Output of a DFT surrogate for possibly hypothetical materials (not calculations)

* Ag2F8HgMn in F222, orthorhombic: ML-r2SCAN shifted to the HSE06 gap birefringence at long wavelengths 0.248
* Ca4Mg2Si4Te7Se7 in P-421m: ML-r²SCAN largest longitudinal d 8.6 pC/N
* BeFe5Mo4 in Pm, monoclinic: ML-r2SCAN+rVV10 size of the spin polarisation at Fermi level 0.3 %
* Hf3In2Ti3 in P2, monoclinic: ML-r²SCAN absorption of a small sphere in water (700 to 1350 nm) 4.38 μm²/μm³
* In2Na2S3Se in C2, monoclinic: ML-r2SCAN+rVV10 and r2SCAN largest clamped film e31f 0.58 C/m²
* AgLa3Pd8 in R3m, rhombohedral: ML-r²SCAN colour CIELAB (L*) 77.1
* CdI4Mn2 in P-42m, tetragonal: ML-r2SCAN+rVV10 hole mass (in the ab plane) 1.68 m_e
* K8Rb4Y7Cu7F47 in Pm: ML-r²SCAN distance to the next conduction band 0.08 eV
* Cu2GaInSc4 in R-3m, rhombohedral: ML-r²SCAN longitudinal sound speed 5.16 km/s
* Bi2Ca16Ni16Rh7Sn14Ti in Pm, monoclinic: ML-r²SCAN reflectance (550 nm) 49.1 %
* Ce2S2Te in I4/mmm, tetragonal: ML-r2SCAN+U and HSE06 refractive index 2.60
* MgGa2Te2Se2 in C2: ML-r2SCAN+rVV10 cohesive energy 3.36 eV/atom
* Ca2MnN3 in P-1, triclinic, at T = 300 K: ML-r²SCAN lattice thermal conductivity 4.3 W/(m K)
* GdO4Ta in C2/c, monoclinic, at T = 300 K: ML-r²SCAN median free path (heat carriers) 24.4 nm
* Pb3P2O8 in P21/c: ML-r²SCAN longitudinal sound speed 3.34 km/s
* CoSb2 in I4/mcm, tetragonal: ML-r²SCAN reflectance (dip in reflectance) 53.5 %
* AgInZn in P-62m, hexagonal: ML-r²SCAN lowest plasmon 10.4 eV
* La2Ni2Zn in C2/c: ML-r²SCAN width of hyperbolic range 0.000 eV
* Ge2O6Pd in P-1, triclinic: ML-r2SCAN+rVV10 vibrational free energy (298 K) 62 meV/atom
* Bi3CeGePRb3S9 in C2/m, monoclinic: ML-r2SCAN+rVV10 shifted to the HSE06 gap birefringence at 589 nm 0.191
* S6Si2Sn in R3, rhombohedral: ML-r2SCAN+rVV10 and r2SCAN largest shear d 10.2 pC/N
* Cmcm CrB(010) on I-43m Li3NbO4(100): ML-r2SCAN+rVV10 with HSE06 band edges (remark: this method failed a lab check) hole barrier 4.33 eV
* Ca2GaIn6Mo3O18 in P2_1/c, monoclinic: ML-r2SCAN shifted to the HSE06 gap refractive index at long wavelengths 2.27
* Ca5N3 in C2/m, monoclinic: ML-r2SCAN+rVV10 states at Fermi level 0.084 per eV per atom